Formula & Space group & Theory & ε$_{s}$ \\
\hline
MnCd2S3 & Cmc21 & ML-r2SCAN and r2SCAN+rVV10 & 8.5 \\
Ti2Ag2HgGeAu2S8 & Pc & ML-r²SCAN & 15.7 \\
Gd$_{3}$CuSiS$_{7}$ & P6$_{3}$, #173 & ML-r2SCAN and HSE06 & 14.5 \\
K$_{3}$VTe$_{2}$Se$_{2}$ & Cmm2, #35 & ML-r2SCAN and r2SCAN+rVV10 & 8.0 \\
Zn2Ge3P6O23 & C2/c & ML-r²SCAN & 7.5 \\
Ba$_{3}$U$_{2}$V$_{2}$Cd$_{2}$O$_{15}$ & P6$_{2}$22, #180 & ML-PBEsol+U & 21.0 \\
lanthanum bismuth oxide (La$_{2}$Bi$_{4}$O$_{9}$) & C2, #5 & ML-r2SCANh & 37.9 \\
LiAsN$_{2}$ & Pna2$_{1}$, #33 & ML-r²SCAN & 8.3 \\
O9S2U & R3m, No. 160 & ML-HSE06 & 5.96 \\
cesium silver vanadium oxide (CsAg$_{2}$VO$_{4}$) & I$\bar{4}$2d, #122 & ML-r²SCAN & 9.1 \\
InAlSeTe & P3m1, #156 & ML-r2SCAN and r2SCAN+rVV10 & 9.5 \\
barium indium oxide (Ba$_{3}$In$_{2}$O$_{6}$) & Cmm2, #35 & ML-r2SCAN+U and HSE06 & 17.9 \\
TlSbS$_{3}$ & Pnma, #62 & ML-r2SCAN and r2SCAN+rVV10 & 36.6 \\
lanthanum neodymium niobium oxide La3NdNb4O16 & P-1, No. 2 & ML-r²SCAN & 20.1 \\
lanthanum tungsten oxide (La$_{2}$W$_{2}$O$_{7}$) & C2/m, #12 & ML-r2SCAN+U, with HSE06's ε∞ & 21.6 \\
Rb6H4S & Cmcm & ML-r2SCAN and r2SCAN+rVV10 & 7.2 \\
PbGe$_{7}$O$_{16}$ & P1, #1 & ML-r²SCAN & 6.11 \\
Ca2ZrO4 & Pbca & ML-HSE06 & 19.7 \\
calcium vanadium rhenium oxide (Ca$_{12}$V$_{7}$ReO$_{32}$) & P1, #1 & ML-r²SCAN & 13.7 \\
strontium triarsenide (SrAs$_{3}$) & P2$_{1}$/c, #14 & ML-r2SCAN and r2SCAN+rVV10 & 17.0 \\
MnFeO(CaO$_{3}$) & Pnma, #62 & ML-r2SCAN+U and HSE06 & 17.8 \\
ErCuSe2 & P3 & ML-r²SCAN & 16.3 \\
C$_{8}$H$_{12}$CdN$_{6}$S$_{4}$ & P2$_{1}$/c, #14 & ML-r²SCAN & 4.96 \\
cesium praseodymium telluride (CsPrTe$_{2}$) & R$\bar{3}$m, #166 & ML-r2SCAN and r2SCAN+rVV10 & 12.4 \\